Surrogate-model predictions

With ML-predicted r2SCAN+rVV10, we obtain for TiAl(101) on Ta-ended TaB2(0001) (aluminium diboride structure) (remark: this method has passed no lab check, and failed one on pairs that react) a work of interfacial separation per unit area of 4.6 J/m^2.

With ML-predicted r2SCAN+rVV10, we obtain for a face-centered cubic Pb(110)/orthorhombic ScAlN2(100) [wurtzite (11-20)] stack (remark: this method failed a lab check: work of separation) an interface separation energy of 0.87 J/m^2.

With ML-predicted r2SCAN+rVV10, we obtain for a cubic ScPt(111)/cubic RuS2(100) stack (remark: this method failed a lab check: work of separation) an interface separation energy of 2.51 J/m^2.

With ML-predicted r2SCAN+rVV10, we obtain for a cubic LaAlO3(110)/orthorhombic perovskite YScO3(100) stack an interface separation energy of 3.35 J/m^2.